1. tetragonal Ni2HfBaSb2 [P-4m2, tetragonal]: ML-r2SCAN Young's modulus E 116 GPa
2. hexagonal Zn6Al2MgCa3 [P-6, hexagonal]: ML-r2SCAN Young's modulus E 77 GPa
3. monoclinic Nb8SnCo8Sr15O48 [C2, monoclinic]: ML-r²SCAN+U Young's modulus E 219 GPa
4. Hf3Zr2CoRh5 [C2]: ML-r2SCAN Young's modulus E 155 GPa
5. SiB12Nb2 [Cm]: ML-r2SCAN Young's modulus E 444 GPa
6. triclinic C26H31NO3 [P1, triclinic]: ML-r²SCAN+rVV10 Young's modulus E 13 GPa
7. Ba2Sn5Ge [I4mm]: ML-r2SCAN Young's modulus E 39 GPa
8. Ba2Au3Si [Imm2]: ML-r²SCAN+rVV10 Young's modulus E 53 GPa